Machine-learning estimates, not calculations

ML-HSE06 gives the Be_B substitutional defect and a single O interstitial side by side in bulk hexagonal BN (remark: shallow levels aren't counted) a transition level above valence band (-1/-3) of 4.23 eV.